# Output of a DFT surrogate for materials that may not exist (not calculations)

When the point defect $\mathrm{V_{Zn}}$ in Zn$_{5}$O$_{4}$S (space group R3m) is calculated with ML-DFT-HSE06 (remark: further charges may be stable), the acceptor ionization energy (0/-1) is 0.70 eV.

We ran ML-r2SCAN+rVV10 on Cs$_{11}$InGa$_{27}$Sb$_{21}$ (space group Cc) and found that its conduction-band effective mass is 0.37 mₑ.

We ran ML-r2SCAN+rVV10 on a cubic NaCl(100)/tetragonal ScPO$_{4}$(100) junction (remark: this method failed a lab check) and found that its work of separation is 0.49 J m-2.

We ran ML-r2SCAN+rVV10 on Tl$_{2}$FeGaTe$_{4}$ (space group P4$_{2}$/mcm) and found that its compression modulus is 28.4 GPa.

We ran ML-r2SCAN with HSE06 band edges on the point defect $\mathrm{Mg_{Ga}}$ in La$_{8}$AuGaAl$_{6}$O$_{24}$ (space group P$\bar{1}$) (remark: further charges may be stable) and found that its acceptor ionization energy (0/-1) is 0.61 eV.

We ran ML-r2SCAN with HSE06 band edges on the point defect $\mathrm{Al_{Hf}}$ in ordered Hf$_{0.75}$Ti$_{0.25}$O$_{2}$ (space group I$\bar{4}$2m) (remark: further charges may be stable) and found that its acceptor ionization energy (0/-1) is 0.93 eV.

We ran ML-HSE06 on a learned potential's paths on $\mathrm{V_{K}}$ migration in K$_{2}$UO$_{4}$ (space group I4/mmm) (ion charge: 1, path: the easiest) and found that its migration energy is 0.77 eV.

When the (001) surface of Ga2SbAs (space group I-42d) (from the bulk band edges) is calculated with ML-DFT-HSE06, the IP is 4.78 eV.

We ran ML-r2SCAN+rVV10 with HSE06 band edges on Sr$_{5}$Nb$_{4}$O$_{15}$(0001) [P$\bar{3}$m1] contacted by face-centered cubic Au(110) (remark: this method failed a lab check) and found that its electron Schottky barrier is 0.96 eV.

When bilayer NbNi2TeSe is calculated with ML-r2SCAN+rVV10 (remark: this method failed a lab check), the work of separation is 0.375 J m-2.

We ran ML-r2SCAN+rVV10 on a face-centered cubic Ag(100)/tetragonal CuInSe$_{2}$(101) junction (remark: this method failed a lab check) and found that its work of separation is 1.05 J m-2.

We ran ML-DFT-r2SCAN on Cs$_{3}$NaV$_{2}$O$_{7}$ (space group C2/m) and found that its effective mass (holes) is 11.2 mₑ.

We ran ML-r2SCAN on a learned potential's paths on diffusion of interstitial Tl in Tl$_{2}$S$_{3}$ (space group Fddd) (ion charge: 3, path: the easiest) and found that its migration energy is 0.34 eV.

We ran ML-r2SCAN+rVV10 on arsenene monolayer in contact with TaSe$_{2}$ and found that its ideal work of separation (unrelaxed) is 0.29 J m-2.

When Pt$_{3}$Se$_{2}$S$_{4}$ (space group R32) is calculated with ML-DFT-r2SCAN, the G-modulus is 21.7 GPa.

We ran ML-r2SCAN+rVV10 on amorphous Si96Ca4 oxynitride with 77% N (remark: a learned potential made the glass) and found that its density is 2.92 g cm⁻³.

We ran ML-HSE06 + spin-orbit coupling on Zn0.25Mg0.75S/AlP on AlP(001) (remark: this method failed a lab check) and found that its conduction band discontinuity ΔE$_{c}$ (positive if higher in AlP) is -0.44 eV.

When AuLu on amorphous HfO2 is calculated with ML-DFT-r2SCAN (remark: a learned potential made the glass), the work of separation W$_{sep}$ without relaxation is 3.09 J m-2.

When hexagonal InN(0001)A/cubic HfO$_{2}$(111) is calculated with ML-r2SCAN+rVV10 with HSE06 band edges, the valence band discontinuity ΔE$_{v}$ (positive if higher in InN) is 1.80 eV.

We ran an ML model of a dielectric-dependent hybrid + spin-orbit coupling on K0.5Ag0.5Ta0.75Nb0.25O3/KNb0.5Sb0.5O3 on LaScO3(001) (remark: this method failed a lab check) and found that its conduction band discontinuity ΔE$_{c}$ (positive if higher in KNb$_{0.5}$Sb$_{0.5}$O$_{3}$) is 0.43 eV.

When MnMoPdF$_{9}$(110) surface (space group Cc) (from the bulk band edges) is calculated with ML-DFT-HSE06, the IP is 8.20 eV.

We ran ML-DFT-HSE06 on Sr$_{3}$Cd$_{3}$Si$_{4}$O$_{14}$ (space group Cm) and found that its electronic part of the relative permittivity (ε$_{el}$) is 2.90.

When a-Se-S-Co-Te (30 at.% S, 19 at.% Co and 12 at.% Te, balance Se) is calculated with an ML model of a learned potential, the density is 3.99 g cm⁻³.

When TiAl(101) on KBr(110) (rock salt structure) is calculated with ML-r2SCAN+rVV10 with HSE06 band edges, the electron Schottky barrier is 1.38 eV.

When Cs$_{3}$AgCl$_{6}$(111) surface (space group C2/c) (from the bulk band edges) is calculated with ML-r2SCAN+U+rVV10, the IP is 6.34 eV.

When MgCrTiS4 (space group Pmma) is calculated with ML-DFT-r2SCAN, the predicted band-gap energy is 0.12 eV.

When amorphous Co80B14Si6 is calculated with ML-DFT-r2SCAN (remark: a learned potential made the glass; the modulus is about 15% above a fully relaxed glass's), the Young's modulus (Y) is 170 GPa.

We ran ML-DFT-r2SCAN on SrZn$_{7}$Al$_{5}$ (space group Imm2) and found that its Drude plasma frequency is 5.71 eV.

We ran ML-RPBE on CoNi$_{2}$Si$_{3}$(031) surface (space group Pnma) and found that its DFT (RPBE) adsorption energy for O* is -0.62 eV.

We ran ML-r2SCAN+rVV10 on a-Hf-Si-Ge-O (cation ratio Hf:Si:Ge = 93:5:2) (remark: a learned potential made the glass) and found that its formation energy per atom is -3.66 eV per atom.

When amorphous zinc zirconium silicon oxide (Zr/(Zn+Zr+Si) = 0.38, Si/(Zn+Zr+Si) = 0.15) is calculated with ML-r2SCAN with HSE06's shift (remark: a learned potential made the glass; this method failed a lab check), the predicted Tauc optical gap is 4.77 eV.

When Pt$_{3}$Sn(111) deposited on BeO(11$\bar{2}$0) is calculated with ML-r2SCAN+rVV10 with HSE06 band edges, the electron Schottky barrier is 5.54 eV.